Estimates, from a fitted model

# ML-estimated E_g [eV]; ML-estimated bulk modulus [GPa]
Cd0.4Zn0.6Ga2Te4 1.6 35
WO1.32Se0.68 1.4 100
KBiS1.6Te0.4 1.0 36
In0.8Al0.2H3I2O8 4.1 32
Tm7O5Cl11 6.1 40
Sr3Ge2Pt3O13 2.3 120
Ce2Zn6GaP7 0.66 74
Yb2As2Pd3O11 2.4 100
Cd11Te2As4SeI12 2.1 22
VBi(TeO4)2 2.4 55
ZnSiSb2 1.2 59
Fe0.2Al1.8O3 4.2 230
AgDyHfO4 3.6 130
Cs2Al3AgSe6 (space group C2/c, #15) 2.8 19
HfS1.96Se0.04 1.9 38
K2.88Cs0.12NaGe3Se8 2.3 17